Estimates, from a fitted model

ML-estimated thermal conductivity [W/(m K)]:
cubic BeFeBi (F4̄3m, no. 216) is 11.5
Si₂Pd is 29.5
CdBaBi2 is 12.0
europium(II) bromide is 1.02
Li₃In₃Ag₄W₆O₂₆ is 1.39
EuSbS₂O is 1.61
RbK₂I₃ is 1.46
La3AlFeS7 is 1.32
NaZnGaHgTe₄ is 0.72
Hg0.7Cd0.3Ga2S4 is 1.47
BiO₄ is 3.99
SrHf10P5 is 8.2
cubic Ho₂Ta₃S₂ (I2₁3, no. 199) is 5.3
Fe2NbP12 is 10.5
tetragonal Tl₉BiS₆ (I4/mcm, no. 140) is 0.399
Pr2Ge2O7 is 2.16
Ho₆BaS₂ is 3.33
K₃Ce₂Cl₆Br₃ is 0.79
K₀.₄Cs₁.₆S is 0.69
C₀.₉₅N₀.₀₅ is 83
MgHgGe₂P₄ is 4.36
Ba₂Cd₂Fe₆Cu₃O₁₆ is 3.03
cubic RuSbSc (F4̄3m, no. 216) is 13.5
ZnSnP0.7As1.3 is 2.95
YbBe₂As₂ is 7.2
KPbF₃ is 1.10
SrSn₂GeSe₆ is 0.58
PtH₅C₂Cl is 2.12
K₂CoClF₇ is 1.01
Na₂CeP₂ is 3.06
P-43n Na4Fe3Ge3ClO12 is 3.17
BaAg₄Sb₆S₁₂ is 0.428